Rough figures, taken from calculations and perturbed at random.

If approximate HSE06 is used for F on O's site next to N on O's site in rutile GeO2 (P42/mnm), the resulting metastable (3+/2+) thermodynamic transition level above the valence band edge is about 0.45 eV.
[approximate r²SCAN] The metastable (3+/2+) thermodynamic transition level above the valence band edge for a N_O center in rock-salt MgO is -0.72 eV.
Using approximate HSE06, we find that the metastable (1+/0) thermodynamic transition level above the valence band edge for Ti on Hf's site next to a vacancy of Hf in HfO2 (Pca21) (remark: the host may rearrange around Ti_Hf–v_Hf(0); Ti_Hf–v_Hf can rearrange into a lower defect) is about 0.56 eV.
Approximate r²SCAN predicts the metastable (3+/2+) thermodynamic transition level above the valence band edge for the (Sc_Al + C_N) complex in w-AlN to be about 0.0 eV.
The short answer is that the approximate HSE06 metastable (4+/3+) thermodynamic transition level above the valence band edge for the (H_i + N_O) complex in ferroelectric orthorhombic HfO2 is 1.8 eV.
Q: What is the approximate r²SCAN metastable (3+/2+) thermodynamic transition level above the valence band edge for the (F_O + C_O) complex in monoclinic ZrO2 (P21/c)? A: about 1.56 eV.
